Machine-learning estimates, not calculations

Calculations on F-43m AlSb(100) on I-42d CuInTe2(001) with surrogate r2SCAN+rVV10 yield a separation work of 1.92 J/m².

Calculations on NiGe(101)/ZrMo2(110) with surrogate r2SCAN+rVV10 yield a separation work of 4.2 J/m².

With surrogate r2SCAN+rVV10, we obtain for LiPb(10-11)/TbHg(110) a separation work of 1.53 J/m².

Calculations on Fm-3m Pd(100) on Im-3m Na(100) with surrogate r2SCAN+rVV10 yield a separation work of 1.91 J/m².

With surrogate r2SCAN+rVV10, we obtain for Nb6C5(021)/CsF(100) (remark: this method failed a lab check: work of separation) a separation work of 0.91 J/m².

Calculations on Na(110) on top of CaZrO3(001) with surrogate r2SCAN+rVV10 (remark: this method failed a lab check: a work of adhesion's change between two substrates) yield an ideal work of separation (W_sep) of 0.62 J/m².

Calculations on AlSb(110)/Cs2ZrCl6(110) with surrogate r2SCAN+rVV10 yield a separation work of 0.19 J/m².

With surrogate r2SCAN+rVV10, we obtain for MnGa(001)/Cr3Si(100) a separation work of 4.4 J/m².

With surrogate r2SCAN+rVV10, we obtain for WC(10-10)/WB(001) a separation work of 4.58 J/m².

Calculations on Zr2Ni(211)/Li2Te(110) with surrogate r2SCAN+rVV10 (remark: this method failed a lab check: work of separation) yield a separation work of 1.21 J/m².

Calculations on YGa2(10-11)/MgI2(0001) with surrogate r2SCAN+rVV10 (remark: this method failed a lab check: work of separation) yield a separation work of 0.25 J/m².

With surrogate r2SCAN+rVV10, we obtain for MgB2(10-10)/CaTi2O4(010) a separation work of 3.51 J/m².

Calculations on RuAl(100)/V2B3(111) with surrogate r2SCAN+rVV10 yield a separation work of 5.42 J/m².

With surrogate r2SCAN+rVV10, we obtain for RuAl(110)/GdTaO4(001) (remark: this method failed a lab check: work of separation) a separation work of 1.29 J/m².

With surrogate r2SCAN+rVV10, we obtain for PtSi(100)/WSi2(101) a separation work of 3.1 J/m².

Calculations on P6/mmm YSi2(10-11) on P21/m Ir4Si5(001) with surrogate r2SCAN+rVV10 yield a separation work of 2.44 J/m².

Calculations on Mo(110) on top of TiB(101) with surrogate r2SCAN+rVV10 (remark: this method has passed no lab check, and failed one on pairs that react) yield an ideal work of separation (W_sep) of 4.3 J/m².

Calculations on WC(10-10)/CoSi(100) with surrogate r2SCAN+rVV10 yield a separation work of 4.11 J/m².

Calculations on Na(100)/BAs(100) with surrogate r2SCAN+rVV10 (remark: this method failed a lab check: work of separation) yield a separation work of 1.09 J/m².

With surrogate r2SCAN+rVV10, we obtain for TiSi2(010) [Fddd]/TaSi2(0001) a separation work of 4.14 J/m².

With surrogate r2SCAN+rVV10, we obtain for TiAl(101) on Si-ended W5Si3(110) (W5Si3 structure) (remark: this method has passed no lab check, and failed one on pairs that react) an ideal work of separation (W_sep) of 3.33 J/m².

With surrogate r2SCAN+rVV10, we obtain for Pm-3m NbO(110) on P21/c SrBiO3(010) (remark: this method failed a lab check: work of separation) a separation work of 3.64 J/m².

Calculations on AlAs(100)/BaMg2Sb2(0001) with surrogate r2SCAN+rVV10 yield a separation work of 1.09 J/m².

With surrogate r2SCAN+rVV10, we obtain for Ba(110) on SrMoO3(110) (cubic perovskite structure) (remark: this method has passed no lab check, and failed one on pairs that react) an ideal work of separation (W_sep) of 1.45 J/m².